At the ML-r2SCAN meta-GGA level, SnAs4O12 (C2/c) shows an electron effective mass of 0.46 m_0.
According to ML-r²SCAN+rVV10, PtBr3 (No. 148) has an electron effective mass of 1.99 m_0.
According to ML-r2SCAN meta-GGA, Li4TiS4 (I-42m) has an electron effective mass of 2.29 m_0.
According to ML-r²SCAN+rVV10, PtC10N2H10Cl2 (No. 2) has an electron effective mass of 4.3 m_0.
At the ML-r²SCAN+U level, SiHf3Sb2(PO4)6 (No. 1) shows an electron effective mass of 5.4 m_0.
According to ML-r2SCAN meta-GGA, YVRh2Sb2 (P1) has an electron effective mass of 1.73 m_0.
According to ML-r²SCAN+U, Sr2Mn(OH)6 (No. 14) has an electron effective mass of 0.44 m_0.
According to ML-r2SCAN meta-GGA, Li3Ga3Si2SnSe12 (No. 2) has an electron effective mass of 0.72 m_0.
At the ML-r²SCAN+rVV10 level, AgInTiSe4 (No. 82) shows an electron effective mass of 1.60 m_0.
At the ML-r²SCAN+rVV10 level, C14H16N8O4Ge (No. 2) shows an electron effective mass of 7.8 m_0.
At the ML-r2SCAN meta-GGA level, W3PoTe12O48 (No. 2) shows an electron effective mass of 0.61 m_0.
According to ML-r2SCAN meta-GGA, CaCuScSe3 (No. 63) has an electron effective mass of 0.81 m_0.
At the ML-r2SCAN meta-GGA level, Th2N2Se (No. 164) shows an electron effective mass of 0.58 m_0.
According to ML-r2SCAN meta-GGA, NaSr3IrO6 (No. 15) has an electron effective mass of 10.5 m_0.
According to ML-r²SCAN+U, CuTi2O5 (No. 63) has an electron effective mass of 5.2 m_0.
At the ML-r2SCAN meta-GGA level, MgSeO3·3H2O (No. 198) shows an electron effective mass of 4.4 m_0.
At the ML-r²SCAN+rVV10 level, Se12H10B2S6 (No. 2) shows an electron effective mass of 1.35 m_0.
According to ML-r²SCAN+rVV10, RbNd2AgS4 (No. 63) has an electron effective mass of 0.75 m_0.
At the ML-r²SCAN+rVV10 level, Fr4Ca3TlSn9Br29 (No. 63) shows an electron effective mass of 0.56 m_0.
According to ML-r²SCAN+rVV10, Cu2TiS3 (No. 11) has an electron effective mass of 1.32 m_0.
According to ML-r²SCAN+rVV10, C17H15BrO (C2) has an electron effective mass of 5.9 m_0.
According to ML-r2SCAN meta-GGA, HoGa2IrO8 (Cmmm) has an electron effective mass of 4.4 m_0.
At the ML-r²SCAN+U level, SrMnMoS2Cl9 (P21/c) shows an electron effective mass of 9.3 m_0.
At the ML-r2SCAN meta-GGA level, Sr7ZnSn8O24 (No. 115) shows an electron effective mass of 0.30 m_0.
According to ML-r²SCAN+rVV10, LuCdAsSe (P3m1) has an electron effective mass of 0.43 m_0.
According to ML-r²SCAN+U, HfMg2Ti3Zn6Se16 (No. 95) has an electron effective mass of 0.96 m_0.
According to ML-r²SCAN+rVV10, BaHfSeSO (No. 19) has an electron effective mass of 0.67 m_0.
At the ML-r²SCAN+rVV10 level, Cs2Mg25H52 (C2/m) shows an electron effective mass of 0.80 m_0.
According to ML-r²SCAN+rVV10, Se39H31NO4F (P1) has an electron effective mass of 6.7 m_0.
According to ML-r²SCAN+rVV10, Rb2AsBr5 (I4mm) has an electron effective mass of 0.73 m_0.
At the ML-r2SCAN meta-GGA level, RbBa2Al5Si3O16 (No. 9) shows an electron effective mass of 0.47 m_0.
According to ML-r²SCAN+rVV10, K3SeF (No. 221) has an electron effective mass of 0.34 m_0.